{"compound": "Mg2Sc2Te2S3", "space_group": "P42/nmc", "system": "neutral S vacancy, S-rich", "method": "ML-r²SCAN", "defect formation energy [eV]": 4.38}
{"compound": "Al6Co2BeO12", "space_group": "R-3m", "system": "at 300 kelvin", "method": "ML-r2SCAN+U", "kL (no isotope scattering) [W/mK]": 24.7}